Machine-learning estimates, not calculations

Formula & Symmetry & Case & Method & Result \\
\hline
wurtzite GaN & P6$_3$mc, no. 186 & pair made of Ge substituting for Ga and Cu substituting for Ga & ML-predicted HSE & binding energy E$_b$ (energy cost of separating the pair) for $\mathrm{Cu_{Ga}}$[2-] + $\mathrm{Ge_{Ga}}$[+] ⇌ ($\mathrm{Cu_{Ga}}$–$\mathrm{Ge_{Ga}}$)[-] 0.95 eV \\
m-HfO$_2$ & - & pair made of a N interstitial and Y substituting for Hf & ML-HSE & binding energy E$_b$ (energy cost of separating the pair) for $\mathrm{Y_{Hf}}$[-] + $\mathrm{N_{i}}$[2+] ⇌ ($\mathrm{Y_{Hf}}$–$\mathrm{N_{i}}$)[+] 0.77 eV \\
bixbyite In$_2$O$_3$ & Ia$\bar{3}$, no. 206 & pair made of Sc substituting for In and Hf substituting for In & ML-predicted HSE & binding energy E$_b$ (energy cost of separating the pair) for neutral defects 0.08 eV \\
rutile SnO$_2$ & - & pair made of an O vacancy and La substituting for Sn & ML-HSE & binding energy E$_b$ (energy cost of separating the pair) for $\mathrm{La_{Sn}}$[0] + $\mathrm{V_{O}}$[2+] ⇌ ($\mathrm{La_{Sn}}$–$\mathrm{V_{O}}$)[2+] 0.95 eV \\